# Surrogate-model predictions (not simulated directly)

Q: What does ML-DFT (r2SCAN) give for tetragonal Sc<sub>2</sub>HfAg [P4/mmm, no. 123]?
A: The sunlight absorbed by an opaque piece is 40.1 %.

Task: estimate the ML-DFT (r2SCAN) result for tetragonal SrCoIrBe<sub>2</sub> [I-4m2, no. 119].
Answer: sunlight absorbed by an opaque piece 47.0 %

Q: What does ML-DFT (r2SCAN) give for tetragonal Mg<sub>3</sub>TiNb<sub>4</sub>Ga<sub>8</sub> [P422, no. 89]?
A: The sunlight absorbed by an opaque piece is 46.2 %.

Task: estimate the ML-DFT (r2SCAN) result for BaCaLa2Ir [P4/mmm].
Answer: sunlight absorbed by an opaque piece 45.8 %